{"formula": "PrOBr (praseodymium oxybromide)", "sg": "P4/nmm", "case": "Te-for-Br substitution", "xc": "ML-r2SCAN+rVV10 with HSE06 band edges", "remark": "further charges may be stable; 4f levels left out", "trap level E_t − E_v (0/−) [eV]": 2.08}
{"formula": "Na2SiO3 (sodium metasilicate)", "sg": "C2/c", "case": "(100)-oriented surface", "xc": "ML-r2SCAN meta-GGA", "surface energy γ [J/m^2]": 0.62}
{"formula": "ScSe(100)/Ca2SnO4(111)", "xc": "ML-r2SCAN+rVV10", "remark": "this method failed a lab check", "work of separation [J/m^2]": 1.39}
{"formula": "CuSO4 (copper sulfate)", "sg": "P-3m1", "case": "300 K", "xc": "ML-r2SCAN+U", "κ_L (isotopically pure) [W/m-K]": 2.50}